- CaHfTiAg₂S₆ in P1̄, #2: ML-HSE estimated bandgap 1.31 eV
- Ba₂InVO₆ in P4mm, #99: ML-HSE estimated bandgap 2.81 eV
- BaRhGeN in P4/nmm, #129: ML-HSE estimated bandgap 0.00 eV
- Li₂Be₃Cu₂Te₅ in I4̄m2, #119: ML-G0W0 with spin-orbit coupling estimated bandgap 2.15 eV
- BCr₄As₂O₁₂ in P2₁, #4: ML-HSE estimated bandgap 3.04 eV
- Sr₃AsBr₃ in I4₁32, #214: ML-HSE estimated bandgap 2.61 eV
- C₁₄H₁₈N₂S₆ in P1̄, #2: ML-HSE estimated bandgap 2.77 eV
- Cs4HgGa12Sb6P4 in R-3: ML-HSE estimated bandgap 0.73 eV
- Li₄ZnGa₃Fe₇ in P4mm, #99: ML-HSE estimated bandgap 0.00 eV
- Tm3Lu2Ni5O15 in Pnma: ML-HSE (remark: 4f levels left out) estimated bandgap 0.05 eV
- C₁₂H₁₃NO₆ in P1̄, #2: ML-HSEsol estimated bandgap 3.47 eV
- Cs₂WBr₅·H₂O in Pnma, #62: ML-HSE estimated bandgap 2.76 eV